Machine-learning estimates, not calculations

* polar orthorhombic HfO$_2$, interstitial N ($\mathrm{N_{i}}$) diffusion, 5+ charge state: ML-estimated HSE06 hybrid DFT migration barrier 1.02 eV
* cubic Y$_2$O$_3$, nearest-neighbor $\mathrm{V_{O}}$–$\mathrm{Ni_{i}}$ pair: estimated HSE06 hybrid DFT (remark: shallow levels aren't counted) transition level above valence band (-1/-2) 5.38 eV
* alpha-CaF$_2$, nearest-neighbor $\mathrm{Se_{F}}$–$\mathrm{Cl_{i}}$ pair: ML-predicted HSE06 hybrid DFT binding energy (positive if they attract) (Fermi level at the conduction band's bottom) 0.23 eV
* cuprite Cu$_2$O, nearest-neighbor $\mathrm{Zr_{Cu}}$–$\mathrm{V_{O}}$ pair: ML-estimated HSE06 hybrid DFT (remark: shallow levels aren't counted) transition level above valence band (0/-1) 1.86 eV
* 4H-SiC, substitutional Al impurity at the C site paired with a substitutional vanadium impurity at the Si site: ML-estimated HSE06 hybrid DFT (remark: shallow levels aren't counted) transition level above valence band (+3/+2) 0 eV
* LiTaO3 in R3c, Na migration by the interstitial mechanism, rhombohedral, charge +1: surrogate r2SCAN meta-GGA migration barrier 1.66 eV
* fluorite-type CoSi$_2$, Cr–vacancy pair moving on the Co sublattice: ML-r2SCAN meta-GGA migration barrier 2.45 eV
* BN in F-43m, C on B's site next to Ga on B's site: estimated HSE06 hybrid DFT (remark: shallow levels aren't counted) transition level above valence band (0/-1) 4.92 eV